Approximate values: calculated results with some random noise added.

Density functional theory with approximate r2SCAN puts the E_rel (In site, In0.5Ga0.5As interior, main interface site = 0) for Ga- or In-site B at the In0.5Ga0.5As-on-InP(001) interface (areal density 1.43 × 10¹⁴ cm⁻²) at about 0.21 eV.
If approximate HSE06 is used for the Si0.5Ge0.5/Ge(001) heterojunction with an interfacial Ge or Si atom replaced by Sn (areal density 1.55 × 10¹⁴ cm⁻²) (remark: the alloy is an ordered stand-in), the resulting E_rel (Si site, Si0.5Ge0.5 interior, main interface site = 0) is 0.04 eV.
We report the approximate HSE06 E_rel (N site, GaN interior, main interface site = 0) for arsenic substituted for nitrogen at the interface of Al0.25Ga0.75N grown on GaN(0001) (areal density 2.85 × 10¹⁴ cm⁻²) as about 0.0 eV.
The approximate HSE06 energy of the impurity replacing Ge in the third atomic layer of Si0.25Ge0.75 with respect to the main interface site for Sb in place of Ge or Si at the interface of Ge on Si0.25Ge0.75(001) (1.59×10¹⁴ per cm²) (remark: the alloy is an ordered stand-in) is about 0.0 eV.
Based on approximate HSE06, the energy at the substitutional site in the second Si atomic layer relative to the main interface site for substitutional Se on the Si site at the GaP/Si(001) interface (areal density 1.69 × 10¹⁴ cm⁻²) is estimated at about 0.0 eV.
The approximate r2SCAN functional places the energy of the impurity replacing Ge in the third atomic layer of Si0.25Ge0.75 with respect to the main interface site for sulfur replacing germanium or silicon at the interface between the Ge layer and the Si0.25Ge0.75(001) substrate (areal density 1.59 × 10¹⁴ cm⁻²) (remark: the alloy is an ordered stand-in) at about 0.01 eV.
For an interfacial N_Ge or N_Si defect in the Si0.5Ge0.5/Si(110) heterostructure (areal density 1.19 × 10¹⁴ cm⁻²) (remark: another sort of site lies lower; the alloy is an ordered stand-in), the E_rel (Ge site, Si0.5Ge0.5 interior, main interface site = 0) at the approximate r2SCAN level of theory is 0.01 eV.
Next is Fe in place of Al or Ga at the interface of Al0.25Ga0.75As on GaAs(001) (1.56×10¹⁴ per cm²), where approximate HSE06 puts the E_rel (Ga site, Al0.25Ga0.75As interior, main interface site = 0) at 0.1 eV.
What does approximate HSE06 give for the energy of the interstitial configuration at the interface, measured from the primary interface site of Cl in an interfacial interstitial site of the Si0.75Ge0.25/Si(001) heterostructure (areal density 1.69 × 10¹⁴ cm⁻²) (remark: the alloy is an ordered stand-in)? about -0.01 eV.
Here the E_rel (Ge site, Si0.75Ge0.25 interior, main interface site = 0) for an interfacial Bi_Ge or Bi_Si defect in the Si0.75Ge0.25/Si(110) heterostructure (areal density 1.19 × 10¹⁴ cm⁻²) (remark: the alloy is an ordered stand-in) is given by approximate HSE06 as -0.02 eV.
With the approximate r2SCAN functional, the relative energy ΔE (substituting for Sb in GaSb atomic layer 7, main interface site = 0) for bismuth substituted for antimony at the interface of InAs grown on GaSb(001) (areal density 1.33 × 10¹⁴ cm⁻²) works out to 0.0 eV.
For S in place of Ge or Si at the interface of Ge on Si(110) (1.59×10¹⁴ per cm²), we find the approximate HSE06 energy at the substitutional site in the second Ge atomic layer relative to the main interface site to be 0.09 eV.
